Rough figures, taken from calculations and perturbed at random

approximate HSE gives magnesium substituting for hafnium neighboring nitrogen substituting for oxygen in ferroelectric orthorhombic HfO2 a binding energy Eb (Mg(Hf)[-2] + N(O)[-1] ⇌ (Mg(Hf)-N(O))[-3], isolated defects minus complex) of -1.05 eV.
approximate HSE gives Mg on Si's site next to interstitial H in α-quartz SiO2 (P3221) a binding energy Eb (Mg(Si)[-1] + H(i)[+1] ⇌ (Mg(Si)-H(i))[0], isolated defects minus complex) of 2 eV.
approximate HSE gives carbon substituting for oxygen neighboring hafnium substituting for aluminum in α-Al2O3 (R-3c) a (+2/+1) defect level above the top of the valence band of 2.27 eV.
approximate HSE gives gallium substituting for aluminum neighboring magnesium substituting for aluminum in w-AlN a binding energy Eb (Ga(Al)[0] + Mg(Al)[-1] ⇌ (Ga(Al)-Mg(Al))[-1], isolated defects minus complex) of -0.11 eV.
approximate HSE gives fluorine substituting for oxygen neighboring gallium substituting for zirconium in monoclinic ZrO2 a binding energy Eb (F(O)[+1] + Ga(Zr)[0] ⇌ (F(O)-Ga(Zr))[+1], isolated defects minus complex) of -0.12 eV.
approximate HSE predicts that indium substituting for tin neighboring hydrogen at an interstitial site in rutile SnO2 has a binding energy Eb (Fermi energy at the valence band edge, isolated defects minus complex) of 0.22 eV.
approximate HSE gives arsenic on the gallium site neighboring tin substituting for gallium in zincblende GaAs (F-43m) a (+1/0) defect level above the top of the valence band of 1.82 eV.
approximate HSE gives fluorine substituting for carbon neighboring a silicon monovacancy in 4H-SiC (remark: v_Si can rearrange into a lower defect) a binding energy Eb (F(C)[+2] + V(Si)[0] ⇌ (F(C)-V(Si))[+2], isolated defects minus complex) of 4.29 eV.
approximate HSE gives Ge on Si's site next to a vacancy of Si in diamond cubic Si (Fd-3m) a (+2/+1) defect level below the bottom of the conduction band of 0.92 eV.
approximate HSE gives oxygen substituting for nitrogen neighboring hydrogen at an interstitial site in wurtzite GaN a binding energy Eb (Fermi energy at the valence band edge, isolated defects minus complex) of -0.74 eV.
approximate HSE predicts that nitrogen on the oxygen site neighboring an oxygen monovacancy in orthorhombic Si2N2O (Cmc21) has a binding energy Eb (N(O)[0] + V(O)[+1] ⇌ (N(O)-V(O))[+1], isolated defects minus complex) of 0.89 eV.
approximate HSE gives Ga on Sn's site next to Y on Sn's site in α-SnO (P4/nmm) a binding energy Eb (Ga(Sn)[+1] + Y(Sn)[+1] ⇌ (Ga(Sn)-Y(Sn))[+2], isolated defects minus complex) of 0.45 eV.